Estimates, from a fitted model

For each compound: ML-estimated fundamental band gap [electron volts]; ML-estimated heat of formation [eV/atom]; ML-estimated static dielectric constant; ML-estimated heat conductivity [W/(cm K)]
PbRhO2Cl: 1.60, -1.08, 19.9, 0.0207
La₃MnInSe₇: 1.71, -1.71, 18.7, 0.0087
Bi₁.₄₇Sb₀.₅₃Te₃: 0.15, -0.15, 149, 0.0120
silane (SiH₄) (C2/c): 9.32, 0.04, 2.89, 0.068
Pb₀.₂Mg₀.₈S: 2.62, -1.41, 32.3, 0.0162
NaFe₀.₁₇Ti₁.₈₃O₄: 1.84, -2.98, 20.8, 0.0264
CeMgP₄: 0.76, -0.87, 20.3, 0.0282
Ho0.8Dy0.2NiSb: 0.16, -0.98, 19.5, 0.0271
PrAl₀.₁₅In₂.₈₅S₆: 1.30, -1.19, 22.2, 0.0090
Nd₂O₁₇P₄Y₂Zn: 6.64, -3.24, 10.0, 0.0248
Rb₃Ag₈S₆: 1.29, -0.50, 13.2, 0.00400
RbMg2Cd9SbS13: 2.51, -0.89, 9.4, 0.0138
LuAl₃S₆: 3.26, -1.58, 11.7, 0.0174
Tb₂Sc₂BP₃O₁₅: 6.36, -3.33, 9.9, 0.0354
Fe₁.₈₉Ga₀.₁₁O₃: 2.24, -1.73, 21.3, 0.086
AlSb₂Se₄Br: 1.45, -0.56, 39.5, 0.0070
AsBr₂O₅Pr₃: 3.80, -2.94, 13.0, 0.0158
Rb₃BiB₆O₁₀F₄: 4.37, -2.59, 8.8, 0.0138
Pr0.1Sm0.9CrO3: 3.09, -3.17, 20.4, 0.0358
EuFe₂O₄Cl: 1.85, -2.22, 14.8, 0.051
Rb₂Al₂Fe₂O₇: 3.08, -2.43, 8.6, 0.0320
KCa₂CsI₆: 5.00, -1.82, 6.9, 0.0054
Li₀.₇₅Cu₂.₂₅SeH: 1.97, -0.30, 13.6, 0.0449
Lu₀.₂VPr₀.₈O₄: 3.34, -3.14, 11.9, 0.054
K₃Mn₀.₀₅Cr₀.₉₅C₆N₆: 3.41, -0.22, 5.6, 0.0180
K₂La₂Sb₂Se₉: 1.48, -1.17, 18.9, 0.0074
Tb₂CsAg₃S₅: 2.30, -1.37, 14.0, 0.0061
Ba9Ca6Ge2B6O20: 3.29, -2.91, 13.2, 0.0160
Li₂Ce₀.₀₄Zr₀.₉₆TeO₆: 3.77, -2.38, 21.6, 0.0425
KPPbO₄: 4.45, -2.23, 18.8, 0.0143
BaCs0.7Ag1.3SnSe4: 1.84, -1.03, 11.6, 0.00371
RbCeSe3: 1.64, -1.62, 12.5, 0.0108